Estimates from a network trained on simulations for materials that may not exist (not calculations):

formula & space group & theory & average electron effective mass [m_0] \\
\hline
SrLa3Sc2TiCu3S12 & Cc, #9 & ML-DFT-r2SCAN & 2.5 \\
CsNbTl3S6 & P2_1/c, #14 & ML-r2SCAN+rVV10 & 1.4 \\
Zr2ON2 & Cc, #9 & ML-DFT-r2SCAN & 0.9 \\
ScSb5O14 & R-3c, #167 & ML-DFT-r2SCAN & 0.3 \\
Ba8Sn3Nb4O24 & P3m1, #156 & ML-DFT-r2SCAN & 2.4 \\
Sr12Mg4AsP3Br20 & Immm, #71 & ML-r2SCAN+rVV10 & 0.5 \\
LuCd4O(BO3)3 & Cm, #8 & ML-DFT-r2SCAN & 0.4 \\
Cs2AsSCl4O4F & P-1, #2 & ML-DFT-r2SCAN & 3 \\
Ba3GaAsO3 & Pbam, #55 & ML-HSE06 with spin-orbit coupling where it matters, over all directions & 0.5 \\
NiNb3F18 & R-3, #148 & ML-r2SCAN+rVV10 & 22 \\
C10H14N2O2S & P-1, #2 & ML-DFT-r2SCAN & 6 \\
ZrCuHg4BRhO12 & P-1 & ML-r2SCAN+U & 8 \\
ZnCo3F8 & C222 & ML-r2SCAN+U & 8 \\
ZrTl2TeP4O15 & R3, #146 & ML-DFT-r2SCAN & 2.2 \\
C27H29PO6S & P1, #1 & ML-r2SCAN+rVV10 & 11 \\
Mg6CoO8 & Fm-3m & ML-r2SCAN+U & 2.5 \\
Si3H16Mo2O8P2 & C2/c, #15 & ML-r2SCAN+rVV10 & 8 \\
NaGe3SbTe5 & Cm, #8 & ML-HSE06 with spin-orbit coupling where it matters, over all directions & 0.20 \\
Rb4U3PaS10 & P63/m & ML-r2SCAN+rVV10 & 7 \\
CsScAs2Se4S3 & P-1 & ML-r2SCAN+rVV10 & 1.1 \\
NaAuHfO3 & P2_1, #4 & ML-DFT-r2SCAN & 0.9 \\
Sr4(InO3)2(O2) & P-1, #2 & ML-DFT-r2SCAN & 0.6 \\
AgCd2GaS4 & I-4 & ML-HSE06 with spin-orbit coupling where it matters, over all directions & 0.19 \\
Mg2Co3AlS8 & Cmme & ML-r2SCAN+rVV10 & 0.8 \\